These calculated values have been blurred a little, so none is exact

approximate HSE06 predicts that a complex of lanthanum substituting for hafnium and substitutional lanthanum on the hafnium sublattice in polar orthorhombic HfO2 in Pca21 (remark: the host may rearrange around La_Hf–La_Hf(+2); the host may rearrange around La_Hf–La_Hf(+1)) has a transition level above valence band (+2/+1) of 0.67 eV.